Source of all values: a machine-learned model estimating the named method's output, not calculations or measurements. Some random noise has been added.

With ML-HSE06, the pair binding energy (energy of the isolated neutral defects minus that of the neutral pair) for InP (F-43m) with Se on the P sublattice sitting right next to a single O interstitial is 0.5 eV.
For a pair of adjacent defects in tetragonal SrTiO3 comprising interstitial Na and B on the Ti sublattice, the neutral-pair binding energy (positive when the pair is more stable than its separate neutral parts) expected from ML-HSE06 is 4.3 eV.
Method: ML-HSE06; property: pairwise binding energy; structure: interstitial Hf in the first coordination shell of N occupying one O site in wurtzite ZnO (remark: all defects neutral); value: 3.13 eV.
According to ML-HSE06, the binding energy (energy released when two neutral defects form a neutral pair) for Li at an interstitial site next to the Hf_Si substitutional defect in Si2N2O equals 0.5 eV.
